Compound  Symmetry  Case  Method  Remark  Trap level Et − Ev (+/0) [eV]
AlInP2  P-4m2, #115  Bi atom occupying an In lattice site  ML-hybrid DFT (HSE06)  further charges may be stable  0.91